Surrogate-model predictions

Ca4As2O(101) [I4/mmm] deposited on SnO2(100) [P42/mnm]; estimated r2SCAN+rVV10; interfacial work of separation 1.2 J m-2
Ce2N2Se(01-11) [P-3m1] deposited on NaMgF3(010) [Pnma]; estimated r2SCAN+rVV10; interfacial work of separation 0.9 J m-2
TaB2(0001) [P6/mmm] deposited on VIr3(110) [Pm-3m]; estimated r2SCAN+rVV10; interfacial work of separation 6.5 J m-2
LaRh(111) [Cmcm] deposited on BaO(100) [Fm-3m]; estimated r2SCAN+rVV10 (remark: this method failed a lab check: work of separation); interfacial work of separation 0.8 J m-2